Values estimated by a neural network for possibly hypothetical materials (not calculations).

Sc2O3 (scandium sesquioxide) [Ia-3], manganese-for-scandium substitution
functional: ML-HSE06
remark: further charges may be stable
ε(1-/0) − E_v: 2.98 eV

NdSr5P3O13F2 [P4/mmm]
functional: ML-G0W0 with spin-orbit coupling
remark: 4f levels left out
estimated E_g: 7.87 eV

Ni3Hf2Si [P63/mmc]
functional: ML-r2SCAN
shear modulus G: 102 GPa

La10S19 [P42/n], (001) slab
functional: an ML model of the study of adsorption in HSE06+D4 (starting from r2SCAN+rVV10's structures)
adsorption energy of oxygen from HSE06 with the D4 dispersion correction: 1.17 eV

CuIrHfMg [F-43m], (100) slab
functional: ML-r2SCAN
work function Φ: 3.99 eV

LaBi2O4Se [P4/mmm]
functional: ML-r2SCAN
plasma energy: 2.16 eV

Ni4MgO8 [R-3m], at 300 K
functional: ML-r2SCAN+U
lattice thermal conductivity κ_pure of isotopically pure material: 31.4 W m⁻¹ K⁻¹

PbHg6Al8Te20 [I-4], temperature: 300
functional: ML-r2SCAN
mean κ_lat at 300 K with no phonon–isotope scattering (r2SCAN phonon BTE): 0.69 W m⁻¹ K⁻¹

MgOF [C2/m]
functional: ML-r2SCAN+U
remark: without LO-TO splitting
highest Γ-point phonon frequency: 933 1/cm

bilayer BaSb2H12
functional: ML-r2SCAN+rVV10
remark: this method failed a lab check
work of separation W_sep: 0.264 J m-2

Cu3SiTe4 [I-42m], (102) slab
functional: ML-PBEsol
work function Φ: 5.10 eV

InCd3Se4 [I-42m]
functional: ML-r2SCAN
enthalpy of formation: -0.63 eV per atom

Ba8PN2 [C2/m]
functional: ML-HSE06
estimated E_g: 0.00 eV

PtRh4Co [P4/mmm], (110) slab
functional: ML-r2SCAN
work function Φ: 5.01 eV

Ni2In3 contact to GaSb(110)
functional: ML-r2SCAN with HSE06 band edges
remark: this method failed a lab check
electron barrier height: 0.40 eV

ScTa3O9 [C2/c], O vacancy, in the growth that favours it most
functional: ML-r2SCAN+rVV10 with HSE06 band edges
remark: further charges may be stable
energy of defect formation with the Fermi level at the gap centre: 0.80 eV

TmMoO4Cl [I-4]
functional: ML-r2SCAN
shear modulus G: 29.4 GPa

Ca(N3)2 [Fddd], interstitial H
functional: ML-r2SCAN with HSE06 band edges
remark: further charges may be stable
ε(0/1+) − E_v: 2.21 eV

Y3Au on a-HfO2
functional: ML-r2SCAN
remark: a learned potential made the glass
rigid work of separation: 3.66 J m-2

amorphous As40P24Se36
functional: ML-r2SCAN with HSE06's shift
remark: a learned potential made the glass; this method failed a lab check
estimated Tauc optical gap: 1.26 eV

amorphous Sb33Ge8S46Se13
functional: ML-r2SCAN with HSE06's shift
remark: a learned potential made the glass; this method failed a lab check
estimated Tauc optical gap: 1.74 eV

CuGaZn2Li2SiS7 [P3m1]
functional: ML-r2SCAN+rVV10
mean κ_lat at 300 K with no phonon–isotope scattering (r2SCAN phonon BTE): 7.5 W m⁻¹ K⁻¹

Ag3Zr2F14 [P-1]
functional: ML-r2SCAN
estimated E_g: 0.98 eV

amorphous Ta2O5-TiO2-SiO2-BaO (26.6 mol% Ta2O5, 22.8 mol% SiO2 and 5.1 mol% BaO, balance TiO2)
functional: ML-r2SCAN+rVV10
remark: a learned potential made the glass
tensile modulus: 88 GPa